These calculated values have been blurred a little, so none is exact

Crystal  Symmetry  Case  Theory  Remark  Result
TiO2  P42/mnm  Zn interstitial [+2], rutile  approximate r2SCAN  -  rate-limiting migration barrier (along [0 0 1]) 0.08 eV
La2O3  P-3m1  migration of interstitial zirconium, hexagonal, charge +4  approximate HSE06  -  migration barrier (within the (0 0 1) plane) 1.5 eV
crystalline InGaZnO4, with Ga and Zn ordered in rows  -  W_int [+6]  approximate r2SCAN  In r2SCAN a form with the displaced host atom further from the guest, or the host further rearranged, lies up to 2.0 eV below the lowest compact form  long-range migration barrier (along [0 1 0]) 1.4 eV
SrTiO3  I4/mcm  Ag migration by the interstitial mechanism, tetragonal, charge +1  approximate HSE06  -  diffusion barrier (in all three dimensions) 1.23 eV
WC-type TaN  -  Al(Ta) diffusing via V(Ta)  approximate r2SCAN  2 of the search's elastic bands or relaxations gave no result, which could hide a lower path  migration barrier (within the (0 0 1) plane) 3.69 eV
SiGe  F-43m  In on interstitial sites in charge state +1, ordered zinc-blende  approximate HSE06  In r2SCAN the search met a form with two or more host atoms on other elements' sites, 1.3 eV under the path's top  rate-limiting migration barrier (in all three dimensions) 1.83 eV
MgO  -  Na_Mg–V_Mg pair with charge -3, rock-salt  approximate r2SCAN  The guest and the vacancy have formal charges of one sign, so they may repel, and be kept together only by the definition  hopping barrier for long-range diffusion (in all three dimensions) 1.57 eV
LaAlO3  R-3c  F interstitial with charge +1, rhombohedral  approximate HSE06  r2SCAN's barrier changed by +0.34 eV from the smaller supercell to the larger, so it may not be converged in the cell's size; At the highest saddle the closed shell isn't the lowest electronic state  rate-limiting migration barrier (within the (0 0 1) plane) 2.87 eV
Al  Fm-3m  Ta_Al with a neighbouring V_Al, fcc  approximate r2SCAN  -  migration energy (in all three dimensions) 2.87 eV
CdTe  F-43m  0 state of Ti(Cd) diffusing via V(Cd), zinc-blende  approximate r2SCAN  -  diffusion barrier (in all three dimensions) 0.61 eV
Cu  -  Pd_Cu–V_Cu pair, fcc  approximate r2SCAN  -  migration barrier (in all three dimensions) 1.01 eV
Pt  Fm-3m  O migration by the interstitial mechanism, fcc  approximate r2SCAN  -  energy barrier for diffusion (excluding formation) (in all three dimensions) 1.47 eV